Estimated by a model fitted to DFT

Compound	Functional	Remark	Separation work [J m-2]
tetragonal SnO₂ (100) covered by hexagonal YCo₅ (101̄0)	estimated r2SCAN+rVV10	this method failed a lab check: work of separation	2.79
orthorhombic Ni₂Ge (001) covered by rhombohedral Y₂C (0001)	estimated r2SCAN+rVV10	-	3.48